Surrogate-model predictions for possibly hypothetical materials:

Crystal & Functional & Remark & Interface separation energy [J/m^2] \\
\hline
cubic cadmium telluride (110) on a cubic beryllium selenide (110) substrate & ML-r²SCAN+rVV10 & this method failed a lab check & 0.14 \\